Surrogate-model predictions

| crystal | functional | remark | work per unit area to separate the interface into two free surfaces [J m-2] |
|---|---|---|---|
| Pt (100) deposited on Sm₂O₂Te (101) | ML-estimated r2SCAN+rVV10 | this method failed a lab check: work of separation | 1.8 |